Compound; Symmetry; Case; Theory; Remark; Result
La5UCrS11; Pmna; -; ML-r2SCAN; -; maximum phonon gap width Δω_max 10 cm^-1
film of Ge2As2Te5(0001) on GaP(100), fit 3; -; -; ML-r2SCAN+rVV10; -; minimum interfacial distance 2.78 Å
Cr7Zn19Mn7LaSr4; P4/mmm; -; ML-r2SCAN; -; reflectivity at the bottom of the spectral dip 51.3 %
Mn23B6; Fm-3m; -; ML-r2SCAN; -; B/G ratio 1.165
Pm-3n Nb3Sn(110) on R-3m RbLaS2(10-14), fit 2; -; -; ML-r2SCAN+rVV10 with HSE06 band edges; this method failed a lab check; φ_Bp 2.92 eV
Sn6ZnBe3Ca2As4P8; Cmm2; -; ML-r2SCAN; -; longitudinal wave speed c_L 5.04 km s⁻¹
Pb3Co2Ho3; Cmcm; -; ML-r2SCAN; -; elastic stiffness C13 45 GPa
cadmium arsenate (Cd3(AsO4)2); P21/c; oxygen-site chlorine (Cl_O), growth conditions most conducive to defect formation; ML-r2SCAN with HSE06 band edges; further charges may be stable; formation energy at the VBM for charge state -1 5.11 eV